Output of a DFT surrogate for real and hypothetical materials (not calculations):

Within ML-GGA-PBEsol, Th8Ti3C9O3 (P4mm) is found to have a modulus of elasticity in shear of 85 GPa.